{"compound": "BiIn2Se4", "space_group": "P4/nnc", "method": "ML-DD-RSH-CAM with spin-orbit coupling", "predicted band gap [eV]": 2.3}
{"compound": "Ba3YP3", "space_group": "P21/c", "method": "ML-HSE06 hybrid DFT", "predicted band gap [eV]": 2.0}
{"compound": "Nb3Zn6Sb5Te16", "space_group": "P6mm", "method": "ML-HSE06 hybrid DFT", "predicted band gap [eV]": 0.7}
{"compound": "Na7KI8", "space_group": "R-3m", "method": "ML-HSE06 hybrid DFT", "predicted band gap [eV]": 4.7}
{"compound": "K3Li2AgHg3Te6", "space_group": "#1", "method": "ML-DD-r2SCANH with spin-orbit coupling", "predicted band gap [eV]": 1.6}
{"compound": "Mg2SnS4", "space_group": "#8", "method": "ML-HSE06 hybrid DFT", "predicted band gap [eV]": 1.5}
{"compound": "Na2NiBr4", "space_group": "#55", "method": "ML-HSE06 hybrid DFT", "predicted band gap [eV]": 3.6}
{"compound": "Zn9Ge8Nb2O30", "space_group": "#148", "method": "an ML model of an optimally tuned hybrid with spin-orbit coupling", "predicted band gap [eV]": 5.2}
{"compound": "CsSnBi", "space_group": "P63mc", "method": "ML-DD-RSH-CAM with spin-orbit coupling", "predicted band gap [eV]": 0.4}
{"compound": "Ca8Sn3P3O14F15", "space_group": "#44", "method": "ML-GW (G0W0@HSE06)", "predicted band gap [eV]": 7.4}
{"compound": "Mg3Ta3As7", "space_group": "#146", "method": "ML-HSE06 hybrid DFT", "predicted band gap [eV]": 0.0}
{"compound": "KSnH", "space_group": "#11", "method": "ML-HSE06 with spin-orbit coupling", "predicted band gap [eV]": 0.8}